Estimates for ideal, clean interfaces

Task: estimate the ML-estimated r²SCAN+rVV10 result for Pm-3m NiAl(110) on Fm-3m LiI(100) (remark: this method failed a lab check: work of separation).
Answer: work of separation 0.3 J/m²

Task: estimate the ML-estimated r²SCAN+rVV10 result for a film of Pa-3 CuS$_2$(110) on P4/nmm LaCuOS(001) (remark: this method failed a lab check: work of separation).
Answer: work of separation 1.2 J/m²

Task: estimate the ML-estimated r²SCAN+rVV10 result for a film of P4/mmm TiAl(101) on Pm-3m Ti$_3$InN(100).
Answer: work of separation 3.3 J/m²

Task: estimate the ML-estimated r²SCAN+rVV10 result for a film of P-3m1 SiTe$_2$(01-11) on P6$_3$/mmc Hf(10-11).
Answer: work of separation 2.9 J/m²

Q: What does ML-estimated r²SCAN+rVV10 give for a film of Fm-3m DyH$_2$(111) on I4/mmm Ba$_2$PbO$_4$(001) (remark: this method failed a lab check: work of separation)?
A: The work of separation is 1.8 J/m².

Task: estimate the ML-estimated r²SCAN+rVV10 result for CoAl(110) on VB(101) (CrB structure) (remark: this method has passed no lab check, and failed one on pairs that react).
Answer: work of separation 3.9 J/m²

Task: estimate the ML-estimated r²SCAN+rVV10 result for Co(0001) on TiO2-ended BaTiO3(001) (cubic perovskite structure) (remark: this method failed a lab check: a work of adhesion's change between two substrates).
Answer: work of separation 1.8 J/m²

Task: estimate the ML-estimated r²SCAN+rVV10 result for a film of P6$_3$/mmc InGaO$_3$(10-10) on R-3m KLuS$_2$(0001).
Answer: work of separation 0.5 J/m²

Q: What does ML-estimated r²SCAN+rVV10 give for a film of Pnma MoO$_3$(100) on Immm K$_2$PtS$_2$(011)?
A: The work of separation is 0.6 J/m².

Task: estimate the ML-estimated r²SCAN+rVV10 result for Pbcn FeAl3Si2(100) on R-3c TeO3(11-20) (remark: this method failed a lab check: work of separation).
Answer: work of separation 5.3 J/m²

Q: What does ML-estimated r²SCAN+rVV10 give for Pmmn Ag3Sn(001) on P4/nmm CaHBr(001) (remark: this method failed a lab check: work of separation)?
A: The work of separation is 0.3 J/m².

Q: What does ML-estimated r²SCAN+rVV10 give for a film of Cmcm Pd$_3$S(001) on P-3m1 Hf$_2$N$_2$S(01-11) (remark: this method failed a lab check: work of separation)?
A: The work of separation is 1.6 J/m².

Q: What does ML-estimated r²SCAN+rVV10 give for a film of I4/mmm WSi$_2$(001) on R-3m Ti$_8$C$_5$(0001)?
A: The work of separation is 4.8 J/m².

Task: estimate the ML-estimated r²SCAN+rVV10 result for P4/nmm BaHI(001) on P63/mmc WSe2(0001).
Answer: work of separation 0.2 J/m²

Task: estimate the ML-estimated r²SCAN+rVV10 result for an InAs(110)/LaCrO3(100) junction.
Answer: work of separation 1 J/m²

Task: estimate the ML-estimated r²SCAN+rVV10 result for a film of F-43m InP(100) on F-43m LiZnP(110).
Answer: work of separation 0.8 J/m²

Q: What does ML-estimated r²SCAN+rVV10 give for a film of Pm-3m FeNi$_3$(110) on Fm-3m TbAs(100)?
A: The work of separation is 2.6 J/m².

Task: estimate the ML-estimated r²SCAN+rVV10 result for a film of Im-3m Na(110) on Pm-3m TmAu(111).
Answer: work of separation 1.1 J/m²

Task: estimate the ML-estimated r²SCAN+rVV10 result for Pmc21 InGaN2(010) [wurtzite (10-10)] on R-3m CuAlO2(11-20).
Answer: work of separation 1.4 J/m²

Q: What does ML-estimated r²SCAN+rVV10 give for a film of P-4m2 AlInAs$_2$(100) [zincblende (110)] on F-43m CdSe(110)?
A: The work of separation is 1.4 J/m².

Q: What does ML-estimated r²SCAN+rVV10 give for a film of I4/m Nb$_4$N$_5$(100) on Cmcm CaSO$_4$(100) (remark: this method failed a lab check: work of separation)?
A: The work of separation is 0.9 J/m².

Q: What does ML-estimated r²SCAN+rVV10 give for a film of P4/nmm Ba$_2$OTe(001) on Fd-3m Gd$_2$Ti$_2$O$_7$(100)?
A: The work of separation is 0.7 J/m².

Task: estimate the ML-estimated r²SCAN+rVV10 result for a film of P-3m1 SiTe$_2$(01-11) on P2/c GdTaO$_4$(001) (remark: this method failed a lab check: work of separation).
Answer: work of separation 0.7 J/m²

Task: estimate the ML-estimated r²SCAN+rVV10 result for Fm-3m SrTe(100) on Pm-3m Ca3PN(100).
Answer: work of separation 0.9 J/m²